## amorphous Si88Zn12 oxide
ML-r2SCAN+rVV10 results
remark: a learned potential made the glass
formation energy: -2.8 eV/atom

## a-Mg$_{0.41}$Zr$_{0.41}$La$_{0.18}$O$_{1.5}$
ML-r2SCAN+rVV10 results
remark: a learned potential made the glass
formation energy: -3.4 eV/atom

## a-Ge$_{18}$S$_{49}$Sb$_{14}$Se$_{19}$
ML-r2SCAN+rVV10 results
remark: a learned potential made the glass
formation energy: -0.2 eV/atom

## a-Hf$_{0.38}$Ta$_{0.37}$Nb$_{0.25}$O$_{2.31}$
ML-r2SCAN+rVV10 results
remark: a learned potential made the glass
formation energy: -3.2 eV/atom

## amorphous Nb65B35
ML-r2SCAN results
remark: a learned potential made the glass
formation energy: -0.3 eV/atom

## a-Si$_{0.46}$Hf$_{0.36}$Al$_{0.18}$O$_x$N$_y$ (N/(N+O) = 0.5)
ML-r2SCAN+rVV10 results
remark: a learned potential made the glass
formation energy: -2.3 eV/atom

## B$_{21}$Fe$_{67}$Ti$_{12}$ metallic glass
ML-r2SCAN results
remark: a learned potential made the glass
formation energy: 0.0 eV/atom

## a-Hf$_{0.58}$Al$_{0.42}$O$_x$N$_y$ (N/(N+O) = 0.47)
ML-r2SCAN+rVV10 results
remark: a learned potential made the glass
formation energy: -2.6 eV/atom

## a-Si$_{0.72}$Ca$_{0.22}$Zr$_{0.06}$O$_x$N$_y$ (N/(N+O) = 0.05)
ML-r2SCAN+rVV10 results
remark: a learned potential made the glass
formation energy: -3.0 eV/atom

## a-Sn$_{0.44}$In$_{0.23}$Ge$_{0.2}$Mg$_{0.13}$O$_{1.755}$
ML-r2SCAN+rVV10 results
remark: a learned potential made the glass
formation energy: -1.9 eV/atom

## a-Ti$_{0.64}$Y$_{0.36}$O$_{1.82}$
ML-r2SCAN+rVV10 results
remark: a learned potential made the glass
formation energy: -3.6 eV/atom

## amorphous La60Al24Ta16 oxide
ML-r2SCAN+rVV10 results
remark: a learned potential made the glass
formation energy: -3.6 eV/atom

## a-In$_{0.46}$Sn$_{0.34}$Al$_{0.12}$Zn$_{0.08}$O$_{1.63}$
ML-r2SCAN+rVV10 results
remark: a learned potential made the glass
formation energy: -1.9 eV/atom

## a-Ge$_{19}$Se$_{11}$Te$_{70}$
ML-r2SCAN+rVV10 results
remark: a learned potential made the glass
formation energy: 0.0 eV/atom

## a-S$_{37}$Sb$_{63}$
ML-r2SCAN+rVV10 results
remark: a learned potential made the glass
formation energy: -0.1 eV/atom

## a-As$_{36}$Pb$_{10}$Te$_{54}$
ML-r2SCAN+rVV10 results
remark: a learned potential made the glass
formation energy: 0.1 eV/atom

## a-Nb$_{0.8}$B$_{0.2}$O$_{2.3}$
ML-r2SCAN+rVV10 results
remark: a learned potential made the glass
formation energy: -2.8 eV/atom

## a-Ta$_{0.88}$Zr$_{0.12}$O$_{2.44}$
ML-r2SCAN+rVV10 results
remark: a learned potential made the glass
formation energy: -3.1 eV/atom

## a-Si$_{0.56}$C$_{0.44}$ (2.539 g/cc)
ML-r2SCAN+rVV10 results
remark: a learned potential made the glass
formation energy: 0.3 eV/atom

## In$_{86}$Y$_{14}$ metallic glass
ML-r2SCAN results
remark: a learned potential made the glass
formation energy: -0.1 eV/atom

## amorphous Si57B37P6 oxide
ML-r2SCAN+rVV10 results
remark: a learned potential made the glass
formation energy: -2.8 eV/atom

## a-Al$_{0.39}$K$_{0.31}$Si$_{0.15}$Sr$_{0.15}$O$_{1.19}$
ML-r2SCAN+rVV10 results
remark: a learned potential made the glass
formation energy: -3.0 eV/atom

## a-Al$_{0.7}$Ta$_{0.13}$La$_{0.11}$Hf$_{0.06}$O$_{1.66}$
ML-r2SCAN+rVV10 results
remark: a learned potential made the glass
formation energy: -3.3 eV/atom

## amorphous Sb51Al31W11Sn7 oxide
ML-r2SCAN+rVV10 results
remark: a learned potential made the glass
formation energy: -2.0 eV/atom